Machine-learning estimates for possibly hypothetical materials:

At the ML-r2SCAN+rVV10 with HSE06 band edges level, the I4/mmm Ba3In2O6(001)/P6_3mc BeO(11-20) interface shows a valence band discontinuity ΔEv (positive if higher in Ba3In2O6) of 1.03 eV.